Values estimated by a neural network for materials that may not exist.

Si27.6Sr4.2La3.5O64.7 glass
functional: an ML model of a learned potential
mass density ρ_m: 2.92 g/cm^3

Si25.7La10.9Ti2.3O38.5N22.6 glass
functional: an ML model of a learned potential
mass density ρ_m: 3.99 g/cm^3

amorphous Si51Ta49 oxide
functional: an ML model of a learned potential
mass density ρ_m: 4.46 g/cm^3

GeSiS glass (atomic ratio Ge:Si:S = 31:12:57)
functional: an ML model of a learned potential
mass density ρ_m: 2.77 g/cm^3

amorphous Si28As12Sb25Se35
functional: an ML model of a learned potential
mass density ρ_m: 4.23 g/cm^3

GeSbTeSe glass (atomic ratio Ge:Sb:Te:Se = 31:34:31:4)
functional: an ML model of a learned potential
mass density ρ_m: 5.67 g/cm^3

amorphous La54Si41Ti5 oxide
functional: an ML model of a learned potential
mass density ρ_m: 4.79 g/cm^3

amorphous As44Al43La13 oxynitride with 16% N
functional: an ML model of a learned potential
mass density ρ_m: 4.07 g/cm^3